Approximate values from a learned model (not simulated directly)

| crystal | space group | case | functional | remark | result |
|---|---|---|---|---|---|
| cesium zirconium oxide CsZrO2 | P-3 | - | ML-r²SCAN | - | estimated band gap 0.00 eV |
| tin lead selenide SnPb7Se8 | R3m | (11-20) facet | an ML model of the study of adsorption in HSE06+D4 (starting from r2SCAN+rVV10's structures) | - | adsorption energy of O by HSE06+D4 1.68 eV |
| cesium rhenium phosphide Cs6ReP4 | P63mc | - | ML-HSE | - | estimated band gap 0.00 eV |
| Sr8As5Br | I-4 | - | ML-r2SCAN+rVV10 | - | shear modulus 24.5 GPa |
| Zn3Zr on an a-HfO2 substrate | - | - | ML-r²SCAN | a learned potential made the glass | unrelaxed work of separation 1.67 J/m² |
| platinum silver silicide Pt5AgSi | P4/mmm | Pt and Si on each other's sites, charge: 0 | ML-r²SCAN | - | energy to exchange two nearby atoms 1.86 eV |
| rubidium yttrium fluoride RbYF4 | Pnma | - | ML-r²SCAN | - | electronic permittivity 2.23 |
| calcium iron ruthenium nitride Ca8FeRu7N8 | P4/mmm | - | ML-r²SCAN | - | shear modulus 63 GPa |
| Zn3PtBi3 intermetallic | C2/m | - | ML-r²SCAN | - | shear modulus 15.5 GPa |
| Ge4H6MgO6 | P21/c | - | ML-r2SCAN+U+rVV10 | without LO-TO splitting | highest zone-center phonon 3016 cm⁻¹ |
| YSc5Au6 intermetallic | P-3m1 | - | ML-r²SCAN | - | plasma frequency 4.24 eV |
| silver thallium tin telluride AgTlSnTe4 | I-4 | - | ML-r²SCAN | - | estimated band gap 0.62 eV |
| amorphous Si51Ta33La16 oxynitride with 16% N | - | - | ML-HSE | a learned potential made the glass | estimated gap with tail states 4.10 eV |
| a-Hf0.61Si0.33Al0.06O0.68N0.86 | - | - | ML-r²SCAN | a learned potential made the glass | static dielectric constant 17.5 |
| Ca2B6PbO12 | Pbcn | - | ML-r2SCAN0 | - | static dielectric constant 7.9 |
| a-(In2O3)0.307(ZnO)0.353(WO3)0.248(SnO2)0.092 | - | - | ML-r2SCAN with HSE06's shift | a learned potential made the glass; this method failed a lab check | estimated Tauc gap 3.22 eV |